Surrogate-model predictions

ML-estimated r2SCAN+rVV10 gives bcc Mo(100)/cubic CoSi<sub>2</sub>(110) a work of separation of 4.48 J/m².
ML-estimated r2SCAN+rVV10 predicts that monoclinic InNbO<sub>4</sub>(010)/cubic BeS(110) has a work of separation of 0.91 J/m².
ML-estimated r2SCAN+rVV10 predicts that monoclinic Pt<sub>5</sub>Se<sub>4</sub>(001)/tetragonal MnGa(001) has a work of separation of 2.56 J/m².
ML-estimated r2SCAN+rVV10 gives CsCl-type NdHg(111)/rhombohedral InSe(0001) (remark: this method failed a lab check: work of separation) a work of separation of 1.42 J/m².
ML-estimated r2SCAN+rVV10 gives B2 PrMg(110)/tetragonal BaTiO<sub>3</sub>(100) (remark: this method failed a lab check: work of separation) a work of separation of 2.39 J/m².
ML-estimated r2SCAN+rVV10 predicts that cubic ScSe(100)/cubic AlAs(100) (remark: this method failed a lab check: work of separation) has a work of separation of 1.35 J/m².
ML-estimated r2SCAN+rVV10 predicts that P4132 Mo3Al2C(100) on R-3c AlF3(01-12) (remark: this method failed a lab check: work of separation) has a work of separation of 1.03 J/m².
ML-estimated r2SCAN+rVV10 gives cubic TiC(100)/orthorhombic CuTe(001) a work of separation of 0.52 J/m².
ML-estimated r2SCAN+rVV10 predicts that orthorhombic W<sub>2</sub>C(111)/WC-type ZrTe(10-10) has a work of separation of 1.73 J/m².
ML-estimated r2SCAN+rVV10 gives tetragonal Pd<sub>4</sub>S(001)/cubic Cu<sub>3</sub>VS<sub>4</sub>(110) (remark: this method failed a lab check: work of separation) a work of separation of 1.95 J/m².
ML-estimated r2SCAN+rVV10 gives monoclinic TaTe<sub>2</sub>(20-1)/cubic ZrO<sub>2</sub>(111) (remark: this method failed a lab check: work of separation) a work of separation of 0.4 J/m².
ML-estimated r2SCAN+rVV10 predicts that loellingite FeAs<sub>2</sub>(101)/tetragonal LaCuOSe(100) has a work of separation of 1.09 J/m².
ML-estimated r2SCAN+rVV10 predicts that wurtz-stannite Cu<sub>2</sub>HgSiS<sub>4</sub>(010)/tetragonal Cs<sub>2</sub>HgO<sub>2</sub>(101) has a work of separation of 0.24 J/m².
ML-estimated r2SCAN+rVV10 gives Zn(0001) on SiO2(101) (α-cristobalite structure) (remark: this method failed a lab check: a work of adhesion's change between two substrates) a work of separation of 0.24 J/m².
ML-estimated r2SCAN+rVV10 gives hexagonal Co(0001)/rhombohedral Ca<sub>2</sub>AsI(0001) (remark: this method failed a lab check: work of separation) a work of separation of 0.49 J/m².
ML-estimated r2SCAN+rVV10 gives cubic Ni<sub>3</sub>Ge(100)/orthorhombic CaTi<sub>2</sub>O<sub>4</sub>(001) a work of separation of 2.64 J/m².
ML-estimated r2SCAN+rVV10 predicts that Pnma PdSi(011) on I4/mcm AgAuF4(100) (remark: this method failed a lab check: work of separation) has a work of separation of 2.78 J/m².
ML-estimated r2SCAN+rVV10 predicts that hexagonal WS<sub>2</sub>(0001)/orthorhombic PdF<sub>4</sub>(110) has a work of separation of 0.44 J/m².
ML-estimated r2SCAN+rVV10 gives I4/mmm Rb2HgO2(001) on Fd-3m CoAl2O4(100) a work of separation of 0.97 J/m².
ML-estimated r2SCAN+rVV10 predicts that cubic Nb<sub>3</sub>Al<sub>2</sub>C(100)/tetragonal InBi(001) has a work of separation of 1.75 J/m².
ML-estimated r2SCAN+rVV10 predicts that tetragonal SnO(001)/tetragonal AlInAs<sub>2</sub>(001) [zincblende (100)] has a work of separation of 0.3 J/m².
ML-estimated r2SCAN+rVV10 gives hexagonal PdTe(10-11)/monoclinic Te<sub>2</sub>O<sub>5</sub>(10-1) (remark: this method failed a lab check: work of separation) a work of separation of 0.55 J/m².
ML-estimated r2SCAN+rVV10 gives cubic CeO<sub>2</sub>(110)/monoclinic In<sub>6</sub>S<sub>7</sub>(101) a work of separation of 0.64 J/m².
ML-estimated r2SCAN+rVV10 gives rhombohedral MoB<sub>2</sub>(01-12)/chalcopyrite CuBS<sub>2</sub>(110) (remark: this method failed a lab check: work of separation) a work of separation of 1.69 J/m².